## Ge2 Ru2 Y1 Zn1 (P4/nmm)
ML-DFT (r2SCAN) results
K: 134 GPa

## C1 Cs3 Nb1 O8 (Cm)
ML-DFT (r2SCAN) results
K: 28 GPa

## ScRhSn2 (Cmcm)
ML-DFT (r2SCAN) results
K: 108 GPa

## Cr2 P6 Sr5 (C2/c)
ML-DFT (r2SCAN) results
K: 49 GPa

## F11 Ir1 Na3 Rb2 (Pna2$_1$)
ML-DFT (r2SCAN) results
K: 28 GPa

## SrGa2Te2S2 (Cccm)
ML-r2SCAN+rVV10 results
K: 30 GPa

## F8 Sn2 W1 (P$\bar{1}$)
ML-r2SCAN+U+rVV10 results
K: 21 GPa

## Ca1 Ga2 O6 Si1 (R$\bar{3}$m)
ML-DFT (r2SCAN) results
K: 143 GPa